{"formula": "KCuFeF₆", "sg": "P1, no. 1", "xc": "ML-r2SCAN+U", "energy offset of the next same-spin conduction band [eV]": 0.21}
{"formula": "NaCrSi₂O₆", "sg": "P2₁/c, no. 14", "xc": "ML-r2SCAN+U", "energy offset of the next same-spin conduction band [eV]": 0.00}
{"formula": "NaMn₂AsO₆", "sg": "R3, no. 146", "xc": "ML-r2SCAN+U", "energy offset of the next same-spin conduction band [eV]": 0.24}
{"formula": "CrMoPO5F2", "sg": "C2/c", "xc": "ML-r2SCAN+U", "energy offset of the next same-spin conduction band [eV]": 0.06}
{"formula": "LaYV₂O₈", "sg": "I4̄m2, no. 119", "xc": "ML-r2SCAN", "energy offset of the next same-spin conduction band [eV]": 0.32}
{"formula": "Cs₃LaNp₂O₉", "sg": "P3̄m1, no. 164", "xc": "ML-r2SCAN", "energy offset of the next same-spin conduction band [eV]": 0.01}
{"formula": "MnScGaSe₃", "sg": "P2₁/m, no. 11", "xc": "ML-r2SCAN+rVV10", "energy offset of the next same-spin conduction band [eV]": 0.10}
{"formula": "Na₂Ni(OH)₄", "sg": "Pna2₁, no. 33", "xc": "ML-r2SCAN", "energy offset of the next same-spin conduction band [eV]": 0.05}
{"formula": "Bi2CuInO6", "sg": "P1", "xc": "ML-r2SCAN+rVV10", "energy offset of the next same-spin conduction band [eV]": 1.45}
{"formula": "CuNO₃", "sg": "Cc, no. 9", "xc": "ML-r2SCAN+U", "energy offset of the next same-spin conduction band [eV]": 0.08}
{"formula": "Cs₂AgNpI₆", "sg": "P3m1, no. 156", "xc": "ML-r2SCAN+U+rVV10", "energy offset of the next same-spin conduction band [eV]": 0.02}
{"formula": "SrMnSnGeF₁₂", "sg": "P1̄, no. 2", "xc": "ML-r2SCAN+U+rVV10", "energy offset of the next same-spin conduction band [eV]": 1.39}
{"formula": "Y3Fe3NbSi2O14", "sg": "P321", "xc": "ML-r2SCAN+U", "energy offset of the next same-spin conduction band [eV]": 0.03}
{"formula": "HgMnF₆", "sg": "R3̄, no. 148", "xc": "ML-r2SCAN+U", "energy offset of the next same-spin conduction band [eV]": 0.38}
{"formula": "K₃V(PO₄)₂", "sg": "P3̄m1, no. 164", "xc": "ML-r2SCAN+U", "energy offset of the next same-spin conduction band [eV]": 1.36}
{"formula": "C₁₄H₁₂F₂MnO₆", "sg": "P2₁/c, no. 14", "xc": "ML-r2SCAN+rVV10", "energy offset of the next same-spin conduction band [eV]": 0.01}
{"formula": "Pb₂FeTaO₆", "sg": "Immm, no. 71", "xc": "ML-r2SCAN+U", "energy offset of the next same-spin conduction band [eV]": 0.01}
{"formula": "K₆Pu₃Br₈Cl₄F₆", "sg": "C2/m, no. 12", "xc": "ML-r2SCAN+rVV10", "energy offset of the next same-spin conduction band [eV]": 0.05}
{"formula": "CsIn2PuCl6", "sg": "R3", "xc": "ML-r2SCAN+rVV10", "energy offset of the next same-spin conduction band [eV]": 0.02}
{"formula": "BiAlMoO₆", "sg": "P4mm, no. 99", "xc": "ML-r2SCAN", "energy offset of the next same-spin conduction band [eV]": 0.25}
{"formula": "Li₃Bi₂PuS₆", "sg": "C2/m, no. 12", "xc": "ML-r2SCAN", "energy offset of the next same-spin conduction band [eV]": 0.02}
{"formula": "Ag₂CuAs₂O₇", "sg": "C2/c, no. 15", "xc": "ML-r2SCAN", "energy offset of the next same-spin conduction band [eV]": 0.02}
{"formula": "RbNaCrO₃", "sg": "P1̄, no. 2", "xc": "ML-r2SCAN+U", "energy offset of the next same-spin conduction band [eV]": 0.06}
{"formula": "CuScO(AsO₄)", "sg": "Pnma, no. 62", "xc": "ML-r2SCAN+U", "energy offset of the next same-spin conduction band [eV]": 0.00}
{"formula": "Eu₂Ca₃Br₁₀", "sg": "C2/m, no. 12", "xc": "ML-r2SCAN", "energy offset of the next same-spin conduction band [eV]": 0.12}
{"formula": "Sr₂Gd(CO₃)₂F₃", "sg": "Pbcn, no. 60", "xc": "ML-r2SCAN", "energy offset of the next same-spin conduction band [eV]": 0.00}
{"formula": "Tl₂MnZr₂Se₆", "sg": "C2/m, no. 12", "xc": "ML-r2SCAN+rVV10", "energy offset of the next same-spin conduction band [eV]": 0.01}
{"formula": "Nb₃V(NO₄)₆", "sg": "Cm, no. 8", "xc": "ML-r2SCAN+U", "energy offset of the next same-spin conduction band [eV]": 0.02}
{"formula": "Fr₈Mg₆MnCdF₂₄", "sg": "P1̄, no. 2", "xc": "ML-r2SCAN+U", "energy offset of the next same-spin conduction band [eV]": 1.28}
{"formula": "Cs3K3Gd2Br12", "sg": "I41/amd", "xc": "ML-r2SCAN+rVV10", "energy offset of the next same-spin conduction band [eV]": 0.01}
{"formula": "Tl₂RuBr₄Cl₂", "sg": "I4/mmm, no. 139", "xc": "ML-r2SCAN+U+rVV10", "energy offset of the next same-spin conduction band [eV]": 0.01}
{"formula": "Hf₃Mn₂Nb₄FeAs₂O₂₄", "sg": "P6̄m2, no. 187", "xc": "ML-r2SCAN+U", "energy offset of the next same-spin conduction band [eV]": 0.07}